Approximate values from a learned model for real and hypothetical materials (not calculations):

crystal, symmetry, theory, formation energy [eV per atom]
Zr5Ti5Ge6, Amm2, ML-r2SCAN meta-GGA, -0.83
Pb7BGa16Te16Se16, #5, ML-DFT (PBEsol), -0.39
CsZrSbTe, R3m, ML-r2SCAN+rVV10, -0.93
Ta6Mn17Zn2Fe2Pt, P4/mmm, ML-r2SCAN meta-GGA, -0.06
Ti8Be6Pb2Sr7O31, #3, ML-r2SCAN meta-GGA, -3.14
Au6Rh2AgIn3Al12, #141, ML-r2SCAN meta-GGA, -0.47
MgNi9Rh2, P4/mmm, ML-r2SCAN meta-GGA, -0.02
MgNa2O2, #36, ML-r2SCAN+U+rVV10, -2.05